Q: What does ML-r²SCAN with HSE06 band edges give for H in an interstitial position in CuZrNb2O8 (space group F222, no. 22) (growth conditions most conducive to defect formation) (remark: further charges may be stable)?
A: The defect formation enthalpy with the Fermi energy at midgap is -0.01 eV.

Q: What does ML-r²SCAN with HSE06 band edges give for H in an interstitial position in Bi2Si3O9 (space group P63/m, no. 176) (growth conditions most conducive to defect formation) (remark: further charges may be stable)?
A: The defect formation enthalpy with the Fermi energy at midgap is 0.98 eV.

Q: What does ML-r²SCAN with HSE06 band edges give for Se-site Cl in RbScU3Cu2Se9 (space group P1, no. 1) (growth conditions most conducive to defect formation) (remark: further charges may be stable)?
A: The defect formation enthalpy with the Fermi energy at midgap is 0.63 eV.

Q: What does an ML model of the study of a defect (r²SCAN, against HSE06's band edges) give for N in an interstitial position in PdS (palladium(II) sulfide) (space group P42/m, no. 84) (remark: further charges may be stable)?
A: The mid-gap defect formation energy in the most favourable chemical-potential limit is 3.79 eV.

Task: estimate the ML model of the study of a defect (r²SCAN+rVV10, against HSE06's band edges) result for Br in an interstitial position in Ge2TeSe (space group Pm, no. 6) (remark: further charges may be stable).
Answer: mid-gap defect formation energy in the most favourable chemical-potential limit 2.16 eV

Task: estimate the ML-r²SCAN with HSE06 band edges result for Sm on Sr's site in SrBe2N2 (space group I4/mcm) (in the growth that favours it most) (remark: further charges may be stable).
Answer: defect formation enthalpy with the Fermi energy at midgap -0.49 eV

Q: What does an ML model of the study of a defect (r²SCAN, against HSE06's band edges) give for Ga-site Si in InGa3P4 (space group P-43m, no. 215) (remark: further charges may be stable)?
A: The mid-gap defect formation energy in the most favourable chemical-potential limit is 0.20 eV.

Q: What does ML-r²SCAN with HSE06 band edges give for an Ir monovacancy in IrBiS (space group Pmn21, no. 31) (growth conditions most conducive to defect formation) (remark: further charges may be stable)?
A: The defect formation enthalpy with the Fermi energy at midgap is 1.65 eV.